Formula; Space group; System; Theory; Remark; VBM depth below vacuum [eV]
Ca3FeN3 (0001) surface; P63/m, No. 176; from the bulk band edges; ML-HSE; -; 3.52
ordered Cd0.25Zn0.75O (010) surface; Pmn21, No. 31; from the bulk band edges; ML-r²SCAN; -; 6.03
Ti3O3N2 (130) surface; Cmcm, No. 63; from the bulk band edges; ML-r²SCAN; -; 6.07
Ba2ZnTeO6; Fm-3m; (100) surface, from the bulk band edges; ML-r²SCAN; -; 4.22
Sr3Bi2(PO4)4 (20-1) surface; C2/c, No. 15; from the bulk band edges; ML-HSE; -; 7.99
CdGaAsS (110) surface; Pca21, No. 29; from the bulk band edges; ML-HSE; -; 5.71
BaP2 (001) surface; P43212, No. 96; from the bulk band edges; ML-r²SCAN; -; 3.26
Na2VF6; P-3m1; (10-10) surface, from the bulk band edges; ML-HSE; -; 7.16
kusachiite (Bi2CuO4); -; (110) slab, from the bulk band edges; ML-r²SCAN; -; 4.39
Ca2SiO4 (100) surface; Pnma, No. 62; from the bulk band edges; ML-r²SCAN; -; 4.64
GaN (100) surface; Fm-3m, No. 225; from the bulk band edges; ML-HSE; -; 5.22
xenotime YbPO4 (110) surface; -; from the bulk band edges; ML-r²SCAN; -; 7.97
Pb4Zr3TiO12 (010) surface; P1, No. 1; from the bulk band edges; ML-r²SCAN; -; 5.63
GaP; P42/mnm; (100) surface, from the bulk band edges; ML-r2SCAN+rVV10; -; 5.47
KNb4Cu3Ag8Te16 (100) surface; P-42m, No. 111; from the bulk band edges; ML-HSE; -; 4.55
Ca2SnAs2; P21/c; (001) surface, from the bulk band edges; ML-HSE; -; 3.91
CoAlB2O6 (110) surface; C2/c, No. 15; from the bulk band edges; ML-HSE; -; 9.19
Sr3Se2S (001) surface; Immm, No. 71; from the bulk band edges; ML-r2SCAN+rVV10; -; 4.75
TmCuO2 (0001) surface; R-3m, No. 166; from the bulk band edges; ML-r²SCAN; 4f levels left out; 4.60
Ca4TiO5 (101) surface; I-4, No. 82; from the bulk band edges; ML-HSE; -; 2.99
ScGeTe3 (0001) surface; P-31m, No. 162; from the bulk band edges; ML-r²SCAN; -; 5.64
CaSeO3 (0001) surface; R3c, No. 161; from the bulk band edges; ML-r2SCAN+U; -; 5.75
CaScBO4; P21/m; (100) surface, from the bulk band edges; ML-r²SCAN; -; 5.08
Sr6Ca4H15I5 (30-32) surface; P321, No. 150; from the bulk band edges; ML-r²SCAN; -; 4.91